Estimated by a model fitted to DFT

tetragonal TiAl3 (101)/hexagonal HfB2 (0001) interface
functional: ML-estimated r2SCAN+rVV10
work of separation: 4.4 J/m²

TaN (10-11) [P-6m2]/hexagonal Ni3N (0001) interface
functional: ML-estimated r2SCAN+rVV10
work of separation: 5.1 J/m²

Fm-3m YB12(100) on Pm-3m VIr3(100)
functional: ML-estimated r2SCAN+rVV10
work of separation: 6.5 J/m²

fcc Cu (110)/rhombohedral RbYS2 (0001) interface
functional: ML-estimated r2SCAN+rVV10
remark: this method failed a lab check: work of separation
work of separation: 0.3 J/m²

Ca (001)/YF3 (111)
functional: ML-estimated r2SCAN+rVV10
remark: this method failed a lab check: a work of adhesion's change between two substrates
work of separation: 1 J/m²

cubic RbCaF3 (100)/cubic CsBr (110) interface
functional: ML-estimated r2SCAN+rVV10
work of separation: 0.4 J/m²

rhombohedral SrSn2As2 (0001)/tetragonal HfO2 (001) interface
functional: ML-estimated r2SCAN+rVV10
remark: this method failed a lab check: work of separation
work of separation: 0.4 J/m²

tetragonal Mo3B2 (110)/monoclinic MgWO4 (010) interface
functional: ML-estimated r2SCAN+rVV10
remark: this method failed a lab check: work of separation
work of separation: 1.2 J/m²

AlB2-type YSi2 (11-20)/orthorhombic Pt3Ge2 (100) interface
functional: ML-estimated r2SCAN+rVV10
work of separation: 3.1 J/m²

tetragonal AlInP2 (001) [zincblende (100)]/tetragonal Ba3In2O6 (001) interface
functional: ML-estimated r2SCAN+rVV10
work of separation: 1 J/m²

rhombohedral CaUO4 (01-12)/monoclinic ZrO2 (111) interface
functional: ML-estimated r2SCAN+rVV10
work of separation: 1.9 J/m²

P63/mmc Zn(10-10) on P-31m PbSb2O6(10-11)
functional: ML-estimated r2SCAN+rVV10
remark: this method failed a lab check: work of separation
work of separation: 1.1 J/m²

tetragonal AgGaSe2 (101)/tetragonal MgF2 (110) interface
functional: ML-estimated r2SCAN+rVV10
work of separation: 0.5 J/m²

I4/mmm In(001) on Pa-3 PdAs2(100)
functional: ML-estimated r2SCAN+rVV10
work of separation: 1.4 J/m²

P-3m1 Ag2F(01-11) on P63/mmc AlTi4N3(0001)
functional: ML-estimated r2SCAN+rVV10
work of separation: 3.9 J/m²

orthorhombic CoB (110)/cubic LaSe (100) interface
functional: ML-estimated r2SCAN+rVV10
work of separation: 2.4 J/m²